Crystal, Space group, Functional, Intrinsic resistivity at 300 K [micro-ohm cm]
Zr2NbSi2, #127, ML-DFT (r2SCAN), 18.3
Sn6GeP2Au5, #140, ML-DFT-PBEsol, 47
SrCaInPd, #99, ML-PBEsol+SOC, 24.1
Sr2PdAu7, #115, ML-DFT (r2SCAN), 19.2
NiPd2In2, #164, ML-DFT (r2SCAN), 7.6
CaAlGe, #62, ML-DFT (r2SCAN), 39.0
ZnPt4In2, Cmmm, ML-DFT (r2SCAN), 9.3
Li2CaMg2Ge2, #166, ML-DFT-PBEsol, 55
Ca7In9Ga7Ni16, #92, ML-DFT (r2SCAN), 36.9
Pb3GaO, Pnma, ML-DFT-PBEsol, 68
Y4SbS3, Fm-3m, ML-DFT (r2SCAN), 36.9
Au2InSn3, Pn-3m, ML-DFT (r2SCAN), 19.3
Sc10Fe3Sn5Ge5, #47, ML-DFT (r2SCAN), 90
DyV20In5Fe2Rh, #189, ML-DFT (r2SCAN), 156
Ag4Se, #114, ML-DFT (r2SCAN), 48
Sr2SnN, #63, ML-DFT (r2SCAN), 70
Nb4VS8, #194, ML-DFT-PBEsol, 108
Ac2AsSe, #166, ML-DFT-PBEsol, 18.3
SrPt3Ge, #99, ML-DFT (r2SCAN), 11.1
Pd2AlIn, Fm-3m, ML-DFT-PBEsol, 8.5
La7Pt16, I-42m, ML-DFT (r2SCAN), 100
Ti5NbZn2, #139, ML-DFT-PBEsol, 77
Sr3MgAg6Au, Fmm2, ML-DFT (r2SCAN), 16.8
RuCu2Te2, Pnma, ML-DFT (r2SCAN), 71
MnFe3B2, #42, ML-DFT (r2SCAN), 35.3
HfPd2Ga, Fm-3m, ML-DFT (r2SCAN), 89
RhSi3, Cmce, ML-DFT (r2SCAN), 35.3
Y4GeSiC, #63, ML-DFT (r2SCAN), 101
LaPd4Ag2, #139, ML-DFT (r2SCAN), 12.2
Y3Mg3In8CoAu, Cm, ML-DFT (r2SCAN), 32.2
Al9Sn8Pt4, #11, ML-DFT-PBEsol, 32.8
Zn2SnSb3, Cc, ML-PBEsol+SOC, 39.5